Calculated results with some random noise added

approximate HSE06 gives H atom at an interstitial site carrying total charge +1 in ZnSe (zinc-blende) a rate-limiting migration barrier (in all three dimensions) of 0.68 eV.
approximate r2SCAN predicts that mobile interstitial Co [+1] in ZnS (zinc-blende, unpaired electrons: 2) has a migration barrier (in all three dimensions) of 0.78 eV.
approximate r2SCAN gives N hopping via vacancies in MgO (Fm-3m) (rock-salt, on O's site, paired with a vacancy of O, charge +1) a rate-limiting migration barrier (in all three dimensions) of 2.19 eV.
approximate r2SCAN gives Ga(i) in charge state +3 in LiTaO3 (rhombohedral) a migration energy (within the (0 0 1) plane) of 2.08 eV.
approximate r2SCAN gives Br_i in charge state -1 in LaAlO3 (rhombohedral) a long-range migration barrier (in all three dimensions) of 1.36 eV.
approximate HSE06 gives the +2 state of interstitial W in orthorhombic Si2N2O (unpaired electrons: 2) (remark: If the spin changes on the way, to 4 unpaired electrons, the barrier in r2SCAN could be as low as 0.76 eV; If the spin changes on the way, to 4 unpaired electrons, the barrier in HSE06 could be as low as 0.77 eV) a diffusion barrier (along [0 0 1]) of 0.96 eV.
approximate r2SCAN gives interstitial Au with charge +1 in wurtzite GaN an energy barrier for diffusion (excluding formation) (within the (0 0 1) plane) of 0.99 eV.
approximate HSE06 gives Al interstitial in charge state +1 in SiGe (ordered zinc-blende) (remark: At the highest saddle the closed shell isn't the lowest electronic state; If the spin changes on the way, to 2 unpaired electrons, the barrier in r2SCAN could be as low as 1.22 eV) a diffusion barrier (in all three dimensions) of 1.52 eV.